Estimates, from a fitted model

# ML-estimated electron effective mass [m0]; ML-estimated band gap energy [electron-volts]
HfNdCs3Cl10 = 2.4 5.54